Estimates, from a fitted model

For each compound: ML-estimated energy of formation [eV/atom]; ML-estimated volume per atom [Å³ per atom]
Na3GaF6: -3.1, 12.36
Sc2Se3: -1.9, 23.9
cubic PrBe13 (space group Fm-3c, No. 226): -0.15, 9.97
Cd2Ge: 0.01, 22.7
Na2Si3: -0.05, 22.4
AlBi3S3F6: -2.0, 17.56
K4Be2BiTeBr9: -1.4, 32.0
LiS: -1.1, 16.98
AlPbTe2: -0.48, 31.2
Er2NiGe3: -0.77, 18.79
ScBr3: -2.0, 30.5
Sm2W5O18: -2.6, 14.35
Ca7Zn2P2O14: -3.1, 12.48
HoB2N3: -1.4, 10.14
RbHgAuF6: -1.7, 17.49
SrNi10W2: -0.06, 12.97
YCoSi4: -0.56, 15.63
tetragonal SrP2F12 (space group P-4m2, No. 115): -3.1, 14.26
SmGaO3: -3.1, 11.34
Ca13Ga14: -0.52, 26.0
Be2BH7: -0.08, 8.63
Li2Sn3Cl14: -1.3, 25.9
Li3Ni: 0.01, 14.58
Al3P: -0.27, 18.56
Ge2NF5: -2.1, 13.81
Cs9Fe6AsF30: -2.8, 18.40
Pr3Fe2Se3Cl3O12: -2.1, 16.09
GdBa0.06Co0.94O2.968: -2.6, 10.84
Ce2Ga3: -0.68, 23.8
NbGa2: -0.32, 16.36
MnH2: -0.12, 7.64
Ge2Te3: -0.12, 30.8